# Surrogate-model predictions for real and hypothetical materials (not first-principles results)

At the ML-r²SCAN with hybrid band edges level, a-AlSiO3/1L MoTe2 (remark: a learned potential made the glass; this method failed a lab check) shows a barrier height for electrons going from MoTe2 to AlSiO3 of 1.9 eV.

At the ML-r2SCAN level, Cd3Li6Nb2O11 (Pmma) shows a hole effective mass of 2.0 m₀.

According to ML-r²SCAN+rVV10, amorphous tin-indium-selenium (38 at.% Sn, 11 at.% In and 51 at.% Se) (remark: a learned potential made the glass) has a formation energy of -0.3 eV atom⁻¹.

According to ML-r2SCAN, the (101) surface plane of Cu2Se4SnZn (I-4) has a surface formation energy of 0.4 J m⁻².

At the ML-r²SCAN+U level, SnMnIn2O6 (P21/c) shows a hole effective mass of 6 m₀.

According to ML-r2SCAN, the (001) surface plane of Mo4Ta4V3 (C2/m) has a surface formation energy of 3.0 J m⁻².

According to ML-r²SCAN+rVV10, amorphous B23.4Ca10.6Mg10.2O55.8 (remark: a learned potential made the glass) has a formation energy of -2.9 eV atom⁻¹.

According to ML-r²SCAN+rVV10 with HSE06 band edges, the LaMg2 (111)/SrGeO3 (10-1) contact (remark: this method failed a lab check) has an n-type SBH of 0.3 eV.

According to ML-r²SCAN+rVV10, ErAuSn (100) covered by HoAs (100) (remark: this method failed a lab check) has an interface separation energy of 1.3 J m⁻².

According to ML-r2SCAN, amorphous La21.9Si11Sc4.9O62.2 (remark: a learned potential made the glass) has a formation energy of -3.5 eV atom⁻¹.

According to ML-HSE06 with spin–orbit coupling, the junction between In0.375Al0.5625Ga0.0625As and Al0.375Ga0.625As0.375Sb0.625 on InP(001) (remark: this method failed a lab check) has a barrier height for holes going from In0.375Al0.5625Ga0.0625As to Al0.375Ga0.625As0.375Sb0.625 of -0.7 eV.

At the ML-HSE06 with spin–orbit coupling level, AlAs/GaAs0.3125P0.6875 on Al0.5Ga0.5As(110) (remark: this method failed a lab check) shows a barrier height for holes going from AlAs to GaAs0.3125P0.6875 of -0.4 eV.

According to ML-r2SCAN, KBrO3 (Pnma) has a hole effective mass of 5 m₀.

At the ML-r2SCAN level, Ag4Ba2O3 (Immm) shows a predicted bandgap energy of 0.0 eV.

At the ML-r2SCAN level, the (001) surface plane of As2CdGe (I-42d) shows a work function of 4.9 eV.

According to ML-r²SCAN with HSE06 band edges, an indium substitutional on silicon in wurtz-stannite CdLi2S4Si (defect formation energy minimized over growth conditions) (remark: further charges may be stable) has a formation energy with the Fermi level at midgap of 0.4 eV.

At the ML-r²SCAN+rVV10 level, PbTe (110) covered by Mg2Si (110) (remark: this method failed a lab check) shows an interface separation energy of 1.1 J m⁻².

At the ML-r2SCAN level, O4Sn3 (Pbam) (evaluated at temperature T = 300 K) shows a lattice thermal conductivity κ_pure of isotopically pure material of 6 W/m·K.

At the ML-r2SCAN level, LaY3Zr2Zn2 (P21/m) shows a G of 28 GPa.

At the ML-r2SCAN level, Rb2Ga6Se6S3 (Fm-3m) shows an enthalpy of formation of -0.9 eV atom⁻¹.

At the ML-r2SCAN level, Ru with Au in solid solution (550 K) shows a free energy of grain boundary segregation of -0.7 eV.

At the ML-r²SCAN+rVV10 level, amorphous H35B34Al31 at 2.020 g/cm³ (remark: a learned potential made the glass) shows a formation energy of 0.0 eV atom⁻¹.

According to ML-r2SCAN, Sr3LaSn4Pd8 (P63/mmc) has an enthalpy of formation of -0.8 eV atom⁻¹.

According to ML-r²SCAN+rVV10, Au6MoNaRbS10Y2 (R3) (remark: without LO-TO splitting) has a highest phonon wavenumber at q = 0 (without LO–TO splitting) of 401 cm⁻¹.